{"compound": "YCrSeS2", "space_group": "P-1, #2", "method": "ML-r²SCAN and PBEsol+U", "static relative permittivity": 19.8}